Surrogate-model predictions

Compound  Symmetry  Case  Functional  Result
zinc-blende GaSb  F-43m  Ga on Sb's site next to N on Sb's site  ML-estimated HSE06  complex binding energy (neutral pair from neutral constituents, positive if bound) 0.24 eV
hexagonal La2O3  P-3m1  Ge on La's site next to Sn on La's site  ML-estimated HSE06  complex binding energy ((Ge$_\text{La}$-Sn$_\text{La}$)′′ formed from Ge$_\text{La}$′ + Sn$_\text{La}$′, positive if bound) 0.33 eV
bixbyite In$_2$O$_3$  #206  boron on the indium site next to fluorine at an interstitial site  ML-predicted HSE06  complex binding energy (Fermi level in the middle of the gap, positive if bound) 0.52 eV
ordered Hf$_{0.5}$Zr$_{0.5}$O$_2$  #7  silver on the zirconium site next to strontium on the hafnium site, an ordered alloy  ML-predicted HSE06  complex binding energy ((Ag$_\text{Zr}$-Sr$_\text{Hf}$)′′′′′ formed from Ag$_\text{Zr}$′′′ + Sr$_\text{Hf}$′′, positive if bound) -0.63 eV
monoclinic HfO2  P21/c  Te on O's site next to Ti on Hf's site  ML-HSE06  complex binding energy ((Te$_\text{O}$-Ti$_\text{Hf}$)′′ formed from Te$_\text{O}^{×}$ + Ti$_\text{Hf}$′′, positive if bound) 1 eV
alpha-Al$_2$O$_3$  -  hafnium on the aluminum site next to vanadium at an interstitial site  ML-predicted HSE06  complex binding energy ((Hf$_\text{Al}$-vanadium$_\text{i}$)$^{•}$ formed from Hf$_\text{Al}^{•}$ + vanadium$_\text{i}^{×}$, positive if bound) 1.14 eV
monoclinic ZrO$_2$  #14  indium on the zirconium site next to scandium on the zirconium site  surrogate HSE06  complex binding energy (neutral pair from neutral constituents, positive if bound) 1.02 eV
zinc-blende BAs  -  antisite arsenic on the boron sublattice next to zinc on the boron site  ML-HSE06  complex binding energy ((As$_\text{B}$-Zn$_\text{B}$)$^{×}$ formed from As$_\text{B}^{•}$ + Zn$_\text{B}$′, positive if bound) 0.47 eV
diamond-cubic Ge  Fd-3m  Te on Ge's site next to interstitial K  ML-predicted HSE06  complex binding energy ((Te$_\text{Ge}$-K$_\text{i}$)$^{•••}$ formed from Te$_\text{Ge}^{••}$ + K$_\text{i}^{•}$, positive if bound) -0.5 eV
zinc-blende GaP  #216  titanium on the gallium site next to oxygen at an interstitial site  surrogate HSE06  complex binding energy ((Ti$_\text{Ga}$-O$_\text{i}$)$^{•}$ formed from Ti$_\text{Ga}^{•}$ + O$_\text{i}^{×}$, positive if bound) 0.48 eV
diamond cubic Si  #227  chromium at an interstitial site next to a silicon self-interstitial  ML-predicted HSE06  complex binding energy ((Cr$_\text{i}$-Si$_\text{i}$)$^{•}$ formed from Cr$_\text{i}^{•}$ + Si$_\text{i}^{×}$, positive if bound) 1.56 eV
3C-SiC  -  boron on the silicon site next to germanium on the silicon site  ML-estimated HSE06  complex binding energy ((B$_\text{Si}$-Ge$_\text{Si}$)$^{×}$ formed from B$_\text{Si}^{×}$ + Ge$_\text{Si}^{×}$, positive if bound) 0 eV
rhombohedral LaAlO3  R-3c  Mg on La's site next to Si on Al's site  ML-predicted HSE06  complex binding energy ((Mg$_\text{La}$-Si$_\text{Al}$)$^{••}$ formed from Mg$_\text{La}^{•}$ + Si$_\text{Al}^{•}$, positive if bound) 0.05 eV
tetragonal SrTiO3  I4/mcm  Mo on Sr's site next to Mo on Sr's site  surrogate HSE06  complex binding energy ((Mo$_\text{Sr}$-Mo$_\text{Sr}$)$^{•••}$ formed from Mo$_\text{Sr}^{•}$ + Mo$_\text{Sr}^{••}$, positive if bound) 0.34 eV
CuAu-I ordered In$_{0.5}$Ga$_{0.5}$As  -  beryllium on the gallium site next to niobium on the gallium site, an ordered alloy  ML-HSE06  complex binding energy ((Be$_\text{Ga}$-Nb$_\text{Ga}$)$^{•}$ formed from Be$_\text{Ga}$′ + Nb$_\text{Ga}^{••}$, positive if bound) 0.51 eV
sinoite (Si$_2$N$_2$O)  -  molybdenum on the silicon site next to a missing nitrogen atom  estimated HSE06  complex binding energy ((Mo$_\text{Si}$-v$_\text{N}$)$^{×}$ formed from Mo$_\text{Si}^{×}$ + v$_\text{N}^{×}$, positive if bound) 2.54 eV
zinc-blende GaAs  #216  antisite arsenic on the gallium sublattice next to manganese on the gallium site  ML-HSE06  complex binding energy ((As$_\text{Ga}$-Mn$_\text{Ga}$)$^{×}$ formed from As$_\text{Ga}^{•}$ + Mn$_\text{Ga}$′, positive if bound) 0.5 eV
zinc-blende BN  -  strontium on the boron site next to a missing nitrogen atom  surrogate HSE06  complex binding energy ((Sr$_\text{B}$-v$_\text{N}$)′′ formed from Sr$_\text{B}$′ + v$_\text{N}$′, positive if bound) 3.57 eV
w-AlN  -  hydrogen at an interstitial site next to potassium at an interstitial site  ML-HSE06  complex binding energy (Fermi level at the valence band maximum, positive if bound) -0.22 eV
zinc-blende InP  F-43m  Ta on In's site next to a vacancy of In  ML-HSE06  complex binding energy ((Ta$_\text{In}$-v$_\text{In}$)′ formed from Ta$_\text{In}^{••}$ + v$_\text{In}$′′′, positive if bound) 1.91 eV
alpha-quartz SiO$_2$  #154  gallium on the silicon site next to nitrogen at an interstitial site  ML-estimated HSE06  complex binding energy (neutral pair from neutral constituents, positive if bound) 3.05 eV
HfSiO4  I41/amd  S on O's site next to interstitial Fe  ML-predicted HSE06  complex binding energy (neutral pair from neutral constituents, positive if bound) 0.47 eV
cubic Y2O3  Ia-3  La on Y's site next to a vacancy of O  surrogate HSE06  complex binding energy ((La$_\text{Y}$-v$_\text{O}$)$^{×}$ formed from La$_\text{Y}^{×}$ + v$_\text{O}^{×}$, positive if bound) 0.09 eV
zinc-blende ZnTe  -  phosphorus on the zinc site next to rhenium on the zinc site  ML-estimated HSE06  complex binding energy ((P$_\text{Zn}$-Re$_\text{Zn}$)$^{×}$ formed from P$_\text{Zn}^{×}$ + Re$_\text{Zn}^{×}$, positive if bound) 0.64 eV
alpha-quartz GeO$_2$  #152  aluminum on the germanium site next to beryllium at an interstitial site  estimated HSE06  complex binding energy (Fermi level in the middle of the gap, positive if bound) 2.19 eV
beta-Ga$_2$O$_3$  #12  boron on the gallium site next to iron at an interstitial site  ML-predicted HSE06  complex binding energy ((B$_\text{Ga}$-Fe$_\text{i}$)$^{••}$ formed from B$_\text{Ga}^{×}$ + Fe$_\text{i}^{••}$, positive if bound) 0.83 eV
MgO  Fm-3m  P on Mg's site next to Sn on Mg's site  surrogate HSE06  complex binding energy (neutral pair from neutral constituents, positive if bound) 1.47 eV
zinc-blende SiGe  F-43m  Hf on Ge's site next to Sb on Si's site, an ordered alloy  surrogate HSE06  complex binding energy (neutral pair from neutral constituents, positive if bound) 0.24 eV
wurtzite GaN  P63mc  Y on Ga's site next to a vacancy of Ga  surrogate HSE06  complex binding energy ((Y$_\text{Ga}$-v$_\text{Ga}$)′′′ formed from Y$_\text{Ga}^{×}$ + v$_\text{Ga}$′′′, positive if bound) 0.57 eV
tetragonal rutile SnO$_2$  -  copper on the tin site next to a missing oxygen atom  estimated HSE06  complex binding energy ((Cu$_\text{Sn}$-v$_\text{O}$)$^{••}$ formed from Cu$_\text{Sn}^{×}$ + v$_\text{O}^{••}$, positive if bound) 1.39 eV
wurtzite ZnO  -  arsenic on the oxygen site next to chlorine on the oxygen site  estimated HSE06  complex binding energy ((As$_\text{O}$-Cl$_\text{O}$)$^{••}$ formed from As$_\text{O}^{•}$ + Cl$_\text{O}^{•}$, positive if bound) -0.22 eV
2H-MoS$_2$  #194  boron on the molybdenum site next to oxygen on the sulfur site  ML-predicted HSE06  complex binding energy ((B$_\text{Mo}$-O$_\text{S}$)′ formed from B$_\text{Mo}$′ + O$_\text{S}^{×}$, positive if bound) 0.19 eV